Fr₄IF₃ (Cmmm, orthorhombic) was studied in ML-r²SCAN+rVV10 shifted to the HSE06 gap, where its refractive index at 589 nm equals 1.69.